Surrogate-model predictions

ML-r2SCAN+rVV10 predicts that an IrO2(110) (P42/mnm)/PdS(001) (P42/m) stack (remark: this method failed a lab check: work of separation) has a work of separation of 1.3 J/m². ML-r2SCAN+rVV10 gives a TiSi2(001) (Fddd)/ScPt(111) (Pm-3m) stack a work of separation of 3.3 J/m². ML-r2SCAN+rVV10 predicts that a KPrTe2(10-14) (R-3m)/ZnSe(110) (F-43m) stack has a work of separation of 0.3 J/m². ML-r2SCAN+rVV10 predicts that a Sb(0001) coating on YAlO3(001) (remark: this method failed a lab check: a work of adhesion's change between two substrates) has a work of separation of 0.4 J/m². ML-r2SCAN+rVV10 predicts that an Y3Ge4(001) (Cmcm)/NaN3(11-20) (R-3m) stack (remark: this method failed a lab check: work of separation) has a work of separation of 0.7 J/m². ML-r2SCAN+rVV10 predicts that a Ni2Ge(100) (Pnma)/WC(11-20) (P-6m2) stack has a work of separation of 3.6 J/m². ML-r2SCAN+rVV10 gives Pnma YFeO3(001) on Pm-3m SrTiO3(110) a work of separation of 3.1 J/m². ML-r2SCAN+rVV10 gives a CaO2H2(0001) (P-3m1)/YVO4(100) (I41/amd) stack a work of separation of 0.4 J/m².